Surrogate-model predictions

I4/mmm In(110) on P42/mnm MnF2(101)
functional: surrogate r²SCAN+rVV10
remark: this method failed a lab check: work of separation
work of separation (WoS): 0.46 J/m²

Be(0001) on top of Al-terminated 211 MAX-type Nb2AlC(0001)
functional: surrogate r²SCAN+rVV10
remark: this method has passed no lab check, and failed one on pairs that react
interfacial cleavage energy: 2.75 J/m²

Mo(110) on Y2SiO5(−111) (X2 oxyorthosilicate structure)
functional: surrogate r²SCAN+rVV10
remark: this method failed a lab check: a work of adhesion's change between two substrates
interfacial cleavage energy: 1.37 J/m²

C2/m CuAl(11-2)/Pmna PdP2O6(010)
functional: surrogate r²SCAN+rVV10
remark: this method failed a lab check: work of separation
work of separation (WoS): 1.23 J/m²

P63/mmc Os(10-11) on Cm ScAl3N4(010) [wurtzite (11-20)]
functional: surrogate r²SCAN+rVV10
remark: this method failed a lab check: work of separation
work of separation (WoS): 2.73 J/m²

V(110) on top of Ta-terminated TaN(0001) (tungsten carbide type)
functional: surrogate r²SCAN+rVV10
remark: this method has passed no lab check, and failed one on pairs that react
interfacial cleavage energy: 5.71 J/m²

Fm-3m Cu(110)/F-43m VFeSb(110)
functional: surrogate r²SCAN+rVV10
remark: this method failed a lab check: work of separation
work of separation (WoS): 2.74 J/m²

Pm-3m HoHg(111)/Fm-3m Ag(100)
functional: surrogate r²SCAN+rVV10
work of separation (WoS): 2.08 J/m²